# Output of a DFT surrogate

With ML-HSE06 with spin–orbit coupling, we obtain for an InₓAl₁₋ₓN (x = 0.3125)/GaN heterostructure, (0001) orientation, at the in-plane lattice constant of InN (remark: this method failed a lab check) an electron barrier from the first layer into the second of -0.14 eV.
Calculations on the (100) face of Ti₆TaRh₉ (P4/mmm) with ML-RPBE yield an adsorption energy of CO by RPBE of -1.89 eV.
Calculations on ZrIr₃/H-terminated diamond(100) with ML-r²SCAN with HSE06 band edges (remark: this method failed a lab check) yield an electron barrier of 4.40 eV.
Calculations on the (210) surface of Ca4MnO4S (I-4) with ML-r²SCAN+rVV10 yield an ionization potential of 2.95 eV.
With ML-r²SCAN, we obtain for the (10-11) surface of Ta10Ir6C (P-31m) a work function of 4.16 eV.
Calculations on a β-Al₁.₂₅In₀.₅Ga₀.₂₅O₃/β-Al₁.₅In₀.₂₅Ga₀.₂₅O₃ heterostructure, (010) orientation, at the in-plane lattice constant of β-Ga₂O₃ with an ML model of a dielectric-dependent hybrid with spin–orbit coupling (remark: this method failed a lab check) yield a hole barrier from the first layer into the second of 0.04 eV.
Calculations on the (101̄1) face of Y₂CoIr₃ (P6₃/mmc) with ML-r²SCAN yield a surface energy of 2.02 J/m².
With ML-HSE, we obtain for TiAg₄C₇N₁₂ (P1̄) an energy of formation of 0.17 eV per atom.
Calculations on a-ZrO₂ with a Mo₃Y metal gate with ML-r²SCAN (remark: a learned potential made the glass) yield a unrelaxed work of separation of 3.57 J/m².
With ML-r²SCAN+rVV10, we obtain for amorphous Ag₈Ge₁₈Sb₂₄Se₅₀ (remark: a learned potential made the glass) a density of 5.34 g/cm³.
With ML-r²SCAN, we obtain for Li₄Ag₇Cd (P1̄) a plasma frequency of 6.39 eV.
With ML-r²SCAN+rVV10, we obtain for a LaMg₂(100) (Fd3̄m)/Pb₂ZrTiO₆(110) (I4mm) [perovskite (100)] junction (remark: this method failed a lab check) a work of separation of 2.25 J/m².
With ML-QSGW, we obtain for CsAuGeSe₃ (C2/m) an estimated band gap of 3.01 eV.
With ML-r²SCAN+rVV10, we obtain for the (001) face of barium selenite (BaSeO₃) (P2₁/m) a surface energy of 0.43 J/m².
With ML-r²SCAN+rVV10, we obtain for P63/mmc Re(10-11) on I4/mmm Ca4P2O(001) (remark: this method failed a lab check) a work of separation of 1.88 J/m².
With ML-r²SCAN with hybrid band edges, we obtain for a-Ta₀.₇Sc₀.₃O₂.₂/4H-SiC (remark: a learned potential made the glass; this method failed a lab check) an electron barrier of 0.41 eV.
With ML-r²SCAN+rVV10 with HSE06 band edges, we obtain for Fm-3m CaF2(111) on R-3m Bi2Te3(0001) a valence offset (film less substrate) of -4.32 eV.
Calculations on Y₄C₅(010) (Pbam)/LiBr(100) (Fm3̄m) with ML-r²SCAN+rVV10 with HSE06 band edges (remark: this method failed a lab check) yield an electron barrier of 2.11 eV.
Calculations on Rb₃BAs₂ (C2/c) with ML-HSE yield an electronic permittivity of 4.26.
Calculations on In₁₂CoCu₂Sb₆Te₁₂ (Cmcm) with ML-HSE yield an estimated band gap of 0.42 eV.
Calculations on a-Al₂O₃ with an Au₃In metal gate with ML-r²SCAN (remark: a learned potential made the glass) yield a unrelaxed work of separation of 0.64 J/m².
With ML-r²SCAN, we obtain for LiCa₂Co₂N₃ (C2/c) a hole mass of 1.87 m_e.
Calculations on CuAu₂Zn (P4/mmm) with ML-r²SCAN yield a plasma frequency of 8.59 eV.
Calculations on amorphous Al₀.₅₄Si₀.₄₆O₀.₉₉₅N₀.₄₉ with an ML model of a learned potential yield a density of 2.81 g/cm³.
With ML-r²SCAN+rVV10, we obtain for Y₃AgSn₃BAu₃Se₁₁ (Cc) a mean electron mass of 0.63 electron masses.
With ML-r²SCAN+rVV10, we obtain for PbAlSbO₆ (P3̄1c) an estimated band gap of 1.12 eV.
With ML-HSE06 with spin–orbit coupling, we obtain for a GaSb/InₓAl₁₋ₓAs (x = 0.9375) heterostructure, (001) orientation, at the in-plane lattice constant of Al₀.₅₆₂₅Ga₀.₄₃₇₅Sb (remark: this method failed a lab check) a hole barrier from the first layer into the second of 0.55 eV.
Calculations on Au₄InAs₅ (Aem2) with ML-r²SCAN yield a plasma frequency of 3.70 eV.
Calculations on a SrₓPb₁₋ₓSnO₃ (x = 0.5)/CaZrO₃ heterostructure, (001) orientation, at the in-plane lattice constant of CaTiO₃ with an ML model of a dielectric-dependent hybrid with spin–orbit coupling (remark: this method failed a lab check) yield a hole barrier from the first layer into the second of 1.06 eV.
With ML-r²SCAN, we obtain for Cs₂Bi₂Al₂O₇ (P3̄m1) a mean electron mass of 0.81 electron masses.
With ML-r²SCAN, we obtain for Pr₇Si₃SnH₄₂Ir₇ (C2/c) a hole mass of 3.9 m_e.
With ML-HSE06 with spin–orbit coupling, we obtain for an Al₀.₉₃₇₅Ga₀.₀₆₂₅As₀.₂₅P₀.₇₅/ZnS heterostructure, (001) orientation, at the in-plane lattice constant of AlAs₀.₅₆₂₅P₀.₄₃₇₅ (remark: this method failed a lab check) an electron barrier from the first layer into the second of 0.25 eV.